# Output of a DFT surrogate for known or invented materials (not calculations)

We ran ML-r2SCAN+rVV10 on InCrSe₃ (#11) (remark: without LO-TO splitting) and found that its highest zone-center phonon frequency is 276 cm-1.

We ran ML-DFT (r2SCAN) on Ba₂Sc₄Cu₃RhO₈ (#146) (remark: without LO-TO splitting) and found that its highest zone-center phonon frequency is 664 cm-1.

When ordered Mg₀.₆Zn₀.₄S (#5) is calculated with ML-DFT (r2SCAN) (remark: without LO-TO splitting), the highest zone-center phonon frequency is 363 cm-1.

When LiSrN (P42/mmc) is calculated with ML-DFT (r2SCAN) (remark: without LO-TO splitting), the highest zone-center phonon frequency is 601 cm-1.

We ran ML-DFT (r2SCAN) on Cs₃NiH₅ (#140) (remark: without LO-TO splitting) and found that its highest zone-center phonon frequency is 1735 cm-1.

We ran ML-DFT (r2SCAN) on Sm2Cu3Si4Ni2Pt9 (P3m1) (remark: without LO-TO splitting) and found that its highest zone-center phonon frequency is 430 cm-1.

When SrMgO4 (P-6m2) is calculated with ML-DFT (r2SCAN) (remark: without LO-TO splitting), the highest zone-center phonon frequency is 960 cm-1.

When LaYLu₂ZnS₇ (#15) is calculated with ML-r2SCAN+rVV10 (remark: without LO-TO splitting), the highest zone-center phonon frequency is 347 cm-1.

We ran ML-PBEsol+U on CoCrO4 (C2/c) (remark: without LO-TO splitting) and found that its highest zone-center phonon frequency is 931 cm-1.

When Bi₂CrVO₈ (#1) is calculated with ML-r2SCAN+U (remark: without LO-TO splitting), the highest zone-center phonon frequency is 851 cm-1.

When LiYS₂ (#14) is calculated with ML-DFT (r2SCAN) (remark: without LO-TO splitting), the highest zone-center phonon frequency is 380 cm-1.

When Zn₂RhIr₃S₈ (#215) is calculated with ML-r2SCANh (remark: without LO-TO splitting), the highest zone-center phonon frequency is 424 cm-1.

When Al₂GeSe (#122) is calculated with ML-DFT (r2SCAN) (remark: without LO-TO splitting), the highest zone-center phonon frequency is 395 cm-1.

We ran ML-HSEsol on LiAuI₂ (#15) (remark: without LO-TO splitting) and found that its highest zone-center phonon frequency is 289 cm-1.

We ran ML-DFT (r2SCAN) on Sr₆TaTl₂At₃O₁₈ (#1) (remark: without LO-TO splitting) and found that its highest zone-center phonon frequency is 732 cm-1.

We ran ML-r2SCAN+rVV10 on PdIn₂Se₄ (#164) (remark: without LO-TO splitting) and found that its highest zone-center phonon frequency is 245 cm-1.